Machine-learning estimates, not calculations

ML-r2SCAN+rVV10 gives P63/mmc Zr(0001) on Pnma SrSnO3(001) (remark: this method failed a lab check: work of separation) a work of separation W_sep of 4.3 J m⁻².
ML-r2SCAN+rVV10 predicts that P63/mmc Zr(10-10) on P6/mmm SrPd5(11-21) has a work of separation W_sep of 4.03 J m⁻².
ML-r2SCAN+rVV10 predicts that rhombohedral RbDyS2 (10-14) with an orthorhombic BiTi8O7 (010) overlayer (remark: this method failed a lab check: work of separation) has a work of separation W_sep of 1.09 J m⁻².
ML-r2SCAN+rVV10 gives P63/mcm Sc5Si3(10-10) on P21/m Bi2In4S9(001) (remark: this method failed a lab check: work of separation) a work of separation W_sep of 2.92 J m⁻².
ML-r2SCAN+rVV10 gives R-3c AlF3(0001) on R-3m RbLuSe2(0001) a work of separation W_sep of 0.38 J m⁻².
ML-r2SCAN+rVV10 gives tetragonal NbAs (001) with a cubic YP (100) overlayer a work of separation W_sep of 2.7 J m⁻².
ML-r2SCAN+rVV10 predicts that cubic LaMg (100) with a hexagonal Pt2Si3 (10-10) overlayer has a work of separation W_sep of 2.97 J m⁻².
ML-r2SCAN+rVV10 gives Im-3m Li(110) on Im-3m Na(100) a work of separation W_sep of 0.61 J m⁻².
ML-r2SCAN+rVV10 predicts that cubic AlAs (110) with a cubic SrTl (110) overlayer (remark: this method failed a lab check: work of separation) has a work of separation W_sep of 1.32 J m⁻².
ML-r2SCAN+rVV10 predicts that cubic ScB12 (100) with a hexagonal Mg (0001) overlayer has a work of separation W_sep of 2.47 J m⁻².
ML-r2SCAN+rVV10 predicts that a Cu (001) coating on PtSi (111) (MnP structure) (remark: this method has passed no lab check, and failed one on pairs that react) has a work of separation W_sep of 2.94 J m⁻².
ML-r2SCAN+rVV10 predicts that orthorhombic BaCO3 (101) with a cubic TbHg (110) overlayer (remark: this method failed a lab check: work of separation) has a work of separation W_sep of 0.97 J m⁻².
ML-r2SCAN+rVV10 predicts that a Cu (111) coating on Pt-terminated PtCoO2 (0001) (delafossite structure) (remark: this method has passed no lab check, and failed one on pairs that react) has a work of separation W_sep of 4.86 J m⁻².
ML-r2SCAN+rVV10 predicts that InSe (0001) [P63/mmc] with a rock-salt KI (100) overlayer has a work of separation W_sep of 0.2 J m⁻².
ML-r2SCAN+rVV10 predicts that P-6m2 MoP(10-10) on Imma BaAg2(011) has a work of separation W_sep of 1.76 J m⁻².
ML-r2SCAN+rVV10 predicts that tetragonal Ta2Se (001) with a L21 Co2FeAl (110) overlayer has a work of separation W_sep of 1.07 J m⁻².
ML-r2SCAN+rVV10 gives scheelite-type CaZnF4 (001) with an anti-ThCr2Si2-type Gd2BiO2 (101) overlayer (remark: this method failed a lab check: work of separation) a work of separation W_sep of 1.34 J m⁻².
ML-r2SCAN+rVV10 predicts that hexagonal WS2 (0001) with a monoclinic NbTe2 (20-1) overlayer (remark: this method failed a lab check: work of separation) has a work of separation W_sep of 0.27 J m⁻².
ML-r2SCAN+rVV10 predicts that cubic NdSe (100) with a cubic V3Ge (100) overlayer has a work of separation W_sep of 1.98 J m⁻².
ML-r2SCAN+rVV10 gives hexagonal Zr3Al3C5 (0001) with a hexagonal CuS (0001) overlayer a work of separation W_sep of 2.44 J m⁻².
ML-r2SCAN+rVV10 gives Al(111) on YAlO3(010) (orthorhombic perovskite structure) (remark: this method failed a lab check: a work of adhesion's change between two substrates) a work of separation W_sep of 1.98 J m⁻².
ML-r2SCAN+rVV10 predicts that Fm-3m LaSb(100) on Pm-3m YZn(110) has a work of separation W_sep of 1.44 J m⁻².
ML-r2SCAN+rVV10 gives orthorhombic NiGe (011) with a fcc Co (111) overlayer a work of separation W_sep of 2.89 J m⁻².
ML-r2SCAN+rVV10 predicts that I4/mcm Mo2B(101) on Pnna SnWO4(010) (remark: this method failed a lab check: work of separation) has a work of separation W_sep of 1.84 J m⁻².